Surrogate-model predictions

crystal  functional  remark  ideal work of separation [J m⁻²]
Pm-3m MgPd(100) on Pm-3m NdHg(110)  estimated r²SCAN+rVV10  -  2.56
SiS$_2$(100) with a HoRh(110) overlayer  estimated r²SCAN+rVV10  this method failed a lab check: work of separation  1.23
AcCl$_3$(10$\bar{1}$0) with a RbYS$_2$(11$\bar{2}$0) overlayer  estimated r²SCAN+rVV10  -  0.47
Sb$_2$Se$_3$(100) with a ZnAl$_2$O$_4$(110) overlayer  estimated r²SCAN+rVV10  -  0.65
LuPO$_4$(100) with a Na(111) overlayer  estimated r²SCAN+rVV10  this method failed a lab check: work of separation  0.71
P63/mmc Ti2AlN(0001) on Im-3m Fe(110)  estimated r²SCAN+rVV10  -  5.3
Cmcm ScSi(010) on P4/nmm TmOI(001)  estimated r²SCAN+rVV10  this method failed a lab check: work of separation  0.57
NiAl(110) with a TaTe$_4$(110) overlayer  estimated r²SCAN+rVV10  -  0.97
CoSi(100) with a RuAl(110) overlayer  estimated r²SCAN+rVV10  -  4.24
ScB$_{12}$(110) with a Ti(10$\bar{1}$1) overlayer  estimated r²SCAN+rVV10  -  5.72
HoMg(100) with a TaAs$_2$(20$\bar{1}$) overlayer  estimated r²SCAN+rVV10  -  3.11
P-3m1 Zr5Te6(10-11) on Fm-3m LiI(110)  estimated r²SCAN+rVV10  this method failed a lab check: work of separation  0.47
Co$_2$FeSi(100) with a Rh(100) overlayer  estimated r²SCAN+rVV10  -  6.27
RuGe(100) with a Cu(100) overlayer  estimated r²SCAN+rVV10  this method failed a lab check: work of separation  3.13
anatase-type TiO$_2$(101)–Rh(111) interface  estimated r²SCAN+rVV10  this method failed a lab check: a work of adhesion's change between two substrates  1.2
quartz-type SiO$_2$(0001)–Ti(0001) interface  estimated r²SCAN+rVV10  this method failed a lab check: a work of adhesion's change between two substrates  0.44
NiTe$_2$(0001) with a NdB$_6$(111) overlayer  estimated r²SCAN+rVV10  -  0.73
Pt$_2$Ge(11$\bar{2}$1) with a CuTe(001) overlayer  estimated r²SCAN+rVV10  -  0.83
α-W(111) with a Co$_2$FeGa(111) overlayer  estimated r²SCAN+rVV10  -  5.87
CuPd(110) on Pt-ended PtCoO2(0001) (delafossite structure)  estimated r²SCAN+rVV10  this method has passed no lab check, and failed one on pairs that react  4.88
TiGe$_2$(010) with a LuPd(110) overlayer  estimated r²SCAN+rVV10  -  2.33
YZn(111) with a TmAu(110) overlayer  estimated r²SCAN+rVV10  -  2.22
InSe(0001) (P$\bar{6}$m2) with a Cu(110) overlayer  estimated r²SCAN+rVV10  this method failed a lab check: work of separation  0.93
TlErS$_2$(0001) with a HfSiO$_4$(100) overlayer  estimated r²SCAN+rVV10  -  0.24